Neural-network predictions for known or invented materials (not calculations).

Sc2AlCoRuRh3 (P4mm)
functional: ML-r2SCAN
bulk modulus: 178 GPa

Tl10Si2Ge3O25 (P2)
functional: ML-r2SCAN
α_V/3 at 300 K: 6.8 10⁻⁶/K

Pt3Si (10-1)/bismuth selenide (0001) stack
functional: ML-r2SCAN+rVV10
remark: this method failed a lab check
ideal work of separation: 0.82 J/m²

Y-Hf-Ir compound Y2Hf7Ir12 (P-6)
functional: ML-r2SCAN
estimated bandgap energy: 0.00 eV

Y-V-Cu compound YV10Cu7 (Amm2), (010) facet
functional: ML-RPBE
RPBE-calculated adsorption energy E_ads for CO: -1.90 eV

VNbCaRbO6 (Fddd), (012) facet
functional: ML-r2SCAN
surface energy σ: 0.76 J/m²

magnesium oxide (100) contacted by niobium-tin (110)
functional: ML-r2SCAN+rVV10 with HSE06 band edges
remark: this method failed a lab check
n-type barrier height: 2.28 eV

Mg3Te2O6Cl2 (C2)
functional: ML-r2SCAN+rVV10
effective hole mass: 4.1 m_e

P-3m1 MgBr2(0001) on R-3m MgB2Se4(0001)
functional: ML-r2SCAN+rVV10 with HSE06 band edges
valence-band offset (MgBr2 minus MgB2Se4): -2.45 eV

yttrium scandium nickel germanide YScNi8Ge4 (Amm2), neutral germanium vacancy defect (Vac_{Ge}), Ge-rich limit
functional: ML-r2SCAN
defect formation energy: 2.56 eV

CaMg3SiN4 (Cm)
functional: ML-r2SCANh
high-frequency dielectric constant ε_∞: 4.54

Mn-Ni-Au compound Mn3Ni4Au (I4/mmm)
functional: ML-r2SCAN
estimated bandgap energy: 0.00 eV

V7Mg2Ge2O22 (P42_12)
functional: ML-r2SCAN
estimated bandgap energy: 0.55 eV

RbZnAlTe3 (P2221)
functional: ML-HSE06+D3
ΔE_f: -0.77 eV/atom

tin niobium oxide SnNb2O7 (C2/c), neutral oxygen vacancy defect (Vac_{O}), O-rich limit
functional: ML-r2SCAN
defect formation energy: 4.18 eV

Ta2Sc2SrCa3O12 (C2/c)
functional: ML-r2SCAN
high-frequency dielectric constant ε_∞: 4.28

Ti-Co compound Ti3Co4 (Immm)
functional: ML-r2SCAN
bulk resistivity at room temperature: 29.7 uOhm cm

Mg2NF (100) contacted by Hf5Ge3 (10-10)
functional: ML-r2SCAN+rVV10 with HSE06 band edges
remark: this method failed a lab check
n-type barrier height: 0.89 eV

yttrium bismuth oxide Y3BiO3 (C2/m), strontium-on-oxygen substitution (Sr_{O})
functional: ML-r2SCAN with HSE06 band edges
remark: further charges may be stable
charge-state transition level (0/−) referenced to the VBM: 0.19 eV

TaRhTe4 bilayer
functional: ML-r2SCAN+rVV10
remark: this method failed a lab check
W_sep: 0.356 J/m²

TlMgYF6 (Imma)
functional: ML-r2SCAN
ΔE_f: -3.64 eV/atom

ruthenium dioxide (110)/1L-α-In2Se3 (octahedral indium down)
functional: ML-r2SCAN+rVV10
unrelaxed work of adhesion: 0.48 J/m²

SrGe7P12 (R-3)
functional: ML-r2SCAN+rVV10, quasi-harmonic to first order
direction-averaged linear expansion coefficient α_L(300 K) computed with the r2SCAN functional: 8.8 10⁻⁶/K

(Ba,Te)O_x-inserted amorphous SiO2/HfO2 (inserted cations: 50% Ba, 50% Te)
functional: ML-r2SCAN
remark: a learned potential made the glass; this method failed a lab check; the HfO2 is largely crystalline
ΔVt: -1.040 V